Estimates, from a fitted model

For each compound: ML-estimated fusion temperature [K]; ML-estimated total thermal conductivity [W/(cm K)]
CoSbTe9As6, 754 0.0087
Cs3Au2Cl9, 635 0.0062
AlS (P63/mmc), 1371 0.121
CoGe2, 1150 0.335
Ag8Ge2Rb6S12Sn, 992 0.00321
TiGa, 1736 0.297
CeHfGe, 2051 0.0469
CrTeO4 (P2/m), 1494 0.071